At the ML-HSE06 hybrid DFT level, the point defect P_S in BeCu2GeS4 (I-4, #82) (remark: further charges may be stable) shows a transition level ε(0/+1) measured from the VBM of 0.1 eV.

According to ML-HSE06 hybrid DFT, the point defect B_Ba in B2Ba2ClO6Y (P21/m, #11) (remark: further charges may be stable) has a transition level ε(0/+1) measured from the VBM of 4.0 eV.

At the ML-HSE06 hybrid DFT level, the point defect N_i in orthorhombic magnesium tin nitride (remark: further charges may be stable) shows a transition level ε(0/+1) measured from the VBM of 1.7 eV.

According to ML-r2SCAN with HSE06 band edges, the point defect Sr_Ag in Ag3AuSe2 (I4132, #214) (remark: further charges may be stable) has a transition level ε(0/+1) measured from the VBM of 0.9 eV.